# Properties predicted by machine learning for known or invented materials (not calculations)

## Sr2MgIr3 (P63/mmc)
ML-r²SCAN results
VLT (10 nm film): 25.0 %

## Ce₃LuGa₁₆Pd₈Rh₄ (R3)
ML-r²SCAN results
VLT (10 nm film): 24.5 %

## ordered YSb₀.₇₅As₀.₂₅ (Cmmm)
ML-r²SCAN results
VLT (10 nm film): 37.4 %

## intermetallic Ta₃RhPt₂ (P4/mmm)
ML-r²SCAN results
VLT (10 nm film): 16.5 %

## ZrRh2Ge (P4/mmm)
ML-r²SCAN results
VLT (10 nm film): 19.5 %

## Mg13Sn3Bi2Ir (Cm)
ML-r²SCAN results
VLT (10 nm film): 15.7 %

## PtCoAuZn (I-43m)
ML-r²SCAN results
VLT (10 nm film): 25.0 %

## TaTi2Pd2 (I4/mmm)
ML-r²SCAN results
VLT (10 nm film): 20.1 %

## intermetallic La₂PtZn₃ (Pmm2)
ML-r²SCAN results
VLT (10 nm film): 39.8 %

## intermetallic Pt₂TiGa (Fm3̄m)
ML-r²SCAN results
VLT (10 nm film): 32.4 %

## yttrium iridium carbide Y₃IrC₄ (C2/m)
ML-r²SCAN results
VLT (10 nm film): 36.7 %

## intermetallic CrAu (Pnma)
ML-r²SCAN results
VLT (10 nm film): 25.1 %

## intermetallic YMg₂Co (P1̄)
ML-r²SCAN results
VLT (10 nm film): 25.1 %

## intermetallic MgPd₈ (I4/mmm)
ML-r²SCAN results
VLT (10 nm film): 25.0 %

## zinc zirconium sulfide Zn₃Zr₂S₂ (C2/m)
ML-r²SCAN results
VLT (10 nm film): 26.7 %

## Ba2InGa3Sn4 (P-4m2)
ML-r²SCAN results
VLT (10 nm film): 17.6 %

## Zr2Fe3Pt (P63/mmc)
ML-r²SCAN results
VLT (10 nm film): 19.8 %

## intermetallic Sr₂CuIn₃ (P3m1)
ML-r²SCAN results
VLT (10 nm film): 24.5 %

## intermetallic TaMnRuPt (Pmmm)
ML-r²SCAN results
VLT (10 nm film): 14.3 %

## NiRh5Pt6 (R3m)
ML-r²SCAN results
VLT (10 nm film): 14.2 %

## SrInAs (Pnma)
ML-r2SCAN+rVV10 results
VLT (10 nm film): 29.8 %

## intermetallic VMn₃Al₂ (P6/mmm)
ML-r²SCAN results
VLT (10 nm film): 24.3 %

## intermetallic TaVCu (Amm2)
ML-r²SCAN results
VLT (10 nm film): 16.7 %

## Ba₃TiAl₁₄Zn₆Cu₃ (Pc)
ML-r²SCAN results
VLT (10 nm film): 15.5 %

## intermetallic Rh₅Cu₃Be₈ (Pm3̄m)
ML-r²SCAN results
VLT (10 nm film): 27.7 %

## HoAgGe (Pnma)
ML-r²SCAN results
VLT (10 nm film): 20.2 %

## ordered TiAl₀.₇₅In₀.₂₅ (P4/mmm)
ML-r²SCAN results
VLT (10 nm film): 27.0 %

## Sc6Ag5Ga (Cmmm)
ML-r²SCAN results
VLT (10 nm film): 43.7 %

## Y4VS2 (Cmcm)
ML-r2SCAN+rVV10 results
VLT (10 nm film): 35.8 %

## Sc₄Ni₂Ge₃W₂ (I2₁2₁2₁)
ML-r²SCAN results
VLT (10 nm film): 23.1 %

## intermetallic Zn₂Li₃Cu₂ (C2/m)
ML-r²SCAN results
VLT (10 nm film): 50.3 %

## Y4TeSe2S (P2/m)
ML-r²SCAN results
VLT (10 nm film): 56.7 %